Estimates for ideal, clean interfaces

Pt₂Si₃(101̄0) [P6₃/mmc]/HfO₂(111) [P2₁/c] / surrogate r²SCAN+rVV10 (remark: this method failed a lab check: work of separation) / work of separation: 1.13 J/m²
Sr₄As₂O(001) [I4/mmm]/BeSiN₂(010) [Pna2₁] / surrogate r²SCAN+rVV10 / work of separation: 1.73 J/m²
PaAs₂(001) [P4/nmm]/CuSe₂(101) [Pnnm] / surrogate r²SCAN+rVV10 / work of separation: 0.88 J/m²
BaNb₄O₆(001) [P4/mmm]/ZnTe(110) [F4̄3m] / surrogate r²SCAN+rVV10 (remark: this method failed a lab check: work of separation) / work of separation: 0.55 J/m²
PrMg(110) [Pm3̄m]/Ca₃SnO(110) [Pm3̄m] / surrogate r²SCAN+rVV10 (remark: this method failed a lab check: work of separation) / work of separation: 0.96 J/m²
W(110) [Im3̄m]/ZrPtGe(001) [Pnma] / surrogate r²SCAN+rVV10 / work of separation: 4.19 J/m²
CuZn(110)/HfSi₂(101) / surrogate r²SCAN+rVV10 (remark: this method has passed no lab check, and failed one on pairs that react) / work of separation: 2.47 J/m²
Cu₃Sn(021) [Pmmn]/RbCaF₃(100) [Pm3̄m] / surrogate r²SCAN+rVV10 (remark: this method failed a lab check: work of separation) / work of separation: 0.5 J/m²
Mg(0001) [P6₃/mmc]/LaRu₂(111) [Fd3̄m] / surrogate r²SCAN+rVV10 / work of separation: 1.76 J/m²
ZnS(100) [F4̄3m]/Ga₂AsP(100) [P4̄m2] [zincblende (110)] / surrogate r²SCAN+rVV10 / work of separation: 0.66 J/m²
Al(100) [Fm3̄m]/Rb₃AuO(100) [Pm3̄m] / surrogate r²SCAN+rVV10 (remark: this method failed a lab check: work of separation) / work of separation: 0.94 J/m²
FeNi(001) [P4/mmm]/CoB(001) [Pnma] / surrogate r²SCAN+rVV10 / work of separation: 4.67 J/m²
Bi₃Se₄(0001) [R3̄m]/TaGe₂(101̄1) [P6₂22] / surrogate r²SCAN+rVV10 / work of separation: 1.07 J/m²
I4/mmm OsAl2(110) on P63/mmc SrAgP(10-10) / surrogate r²SCAN+rVV10 / work of separation: 1.4 J/m²
Zr₃O(101̄1) [R3̄c]/TaB(111) [Cmcm] / surrogate r²SCAN+rVV10 / work of separation: 3.63 J/m²
P63mc AlN(10-10) on Pmn21 Cu2CdSiS4(010) / surrogate r²SCAN+rVV10 / work of separation: 0.85 J/m²
Pnma MoGe2(100) on Im-3m Li(110) / surrogate r²SCAN+rVV10 / work of separation: 2.08 J/m²
P-6m2 NbN(10-12) on Fd-3m LiZn(100) / surrogate r²SCAN+rVV10 / work of separation: 2.84 J/m²
HoMg(100) [Pm3̄m]/TiSi(001) [Pnma] / surrogate r²SCAN+rVV10 / work of separation: 2.73 J/m²
Cr(110) [Im3̄m]/WC(112̄0) [P6̄m2] / surrogate r²SCAN+rVV10 / work of separation: 4.75 J/m²
HoTl(110) [Pm3̄m]/Ba₃SnO(110) [Pm3̄m] / surrogate r²SCAN+rVV10 / work of separation: 1.07 J/m²
HfB₂(0001) [P6/mmm]/HfO₂(010) [Pbca] / surrogate r²SCAN+rVV10 (remark: this method failed a lab check: work of separation) / work of separation: 3.46 J/m²
Al(110) [Fm3̄m]/YCuS₂(001) [Pnma] / surrogate r²SCAN+rVV10 (remark: this method failed a lab check: work of separation) / work of separation: 0.74 J/m²
Ti₈C₅(0001) [R3̄m]/CoSi(100) [P2₁3] / surrogate r²SCAN+rVV10 / work of separation: 4.56 J/m²
LiZn(111) [Fd3̄m]/Ar(100) [Fm3̄m] / surrogate r²SCAN+rVV10 (remark: this method failed a lab check: work of separation) / work of separation: 0.11 J/m²
Mo₂C(111) [Pbcn]/Ta₂N(101̄0) [P3̄1m] / surrogate r²SCAN+rVV10 / work of separation: 4.67 J/m²
ZrW₂(110) [Fd3̄m]/LaGaO₃(001) [Pnma] / surrogate r²SCAN+rVV10 (remark: this method failed a lab check: work of separation) / work of separation: 3.11 J/m²
Pd₂Si(112̄1) [P6̄2m]/LaRh₂(111) [Fd3̄m] / surrogate r²SCAN+rVV10 / work of separation: 3 J/m²
P63/mmc Mg(0001) on R-3m MoB2(10-14) / surrogate r²SCAN+rVV10 / work of separation: 2.53 J/m²
Pm-3m PrHg(110) on R-3m RbHoO2(10-14) / surrogate r²SCAN+rVV10 (remark: this method failed a lab check: work of separation) / work of separation: 1.15 J/m²
P63/mmc VP(10-10) on P41212 Ti5Si4(101) / surrogate r²SCAN+rVV10 / work of separation: 3.3 J/m²
LaRh₂(110) [Fd3̄m]/Dy₂O₃(110) [Ia3̄] / surrogate r²SCAN+rVV10 (remark: this method failed a lab check: work of separation) / work of separation: 1.86 J/m²